Estimates, from a fitted model

Columns: ML-estimated microhardness [GPa]; ML-estimated shear modulus [GPa]; ML-estimated bulk modulus [GPa]
Yb2GeC: 3.50, 38.3, 78
Au4.28C0.66Si0.0594Ga0.0006: 2.23, 21.2, 140
NK4K2PO4: 1.73, 14.0, 31
LiB6: 27.8, 133, 160
Hf0.7Nb0.3B2: 20.8, 246, 260
Pt0.8Pd0.2Sb0.57Bi1.35: 4.66, 34.4, 110
InCoNiPt: 2.82, 55, 170
YbPtSi2: 6.5, 54, 130
GdRh3B0.9Ge0.1: 7.1, 70, 180
Ta0.83Ti0.17N: 25.8, 194, 330
Nb2Co: 8.4, 62, 200
CeCu2Au2: 2.70, 28.6, 100
Al3N4: 20.6, 126, 210
Fe6Al5Ge: 7.7, 87, 170
Hf0.25Zr0.75B2: 20.1, 237, 240
YbCo6: 2.88, 59, 130
Mn2.0855Fe0.0645B2Ir5: 6.8, 109, 270
TbZnGa: 4.19, 58, 76
Zr4Co2Ge: 8.5, 64, 130
VTiMn: 6.9, 57, 150
Mn9Cu31: 2.68, 49.8, 120
SrLaLiS3: 2.56, 29.5, 51
HfN0.798Sb0.532 (Fm-3m): 7.7, 54, 110
V2Al0.96Ga0.04N: 6.5, 116, 180
Ti2.1Fe0.9O4: 10.1, 62, 170
BaNiRh0.02Ir0.98: 4.01, 28.0, 80
BaTi2As2O10: 5.7, 45.3, 72
Co11N8: 8.3, 80, 210
HfVTaMoZrC5: 24.6, 183, 270
Ba5Se6: 1.46, 20.7, 40
Fe4As: 4.87, 38.7, 120
HfRh2Au: 4.21, 95, 220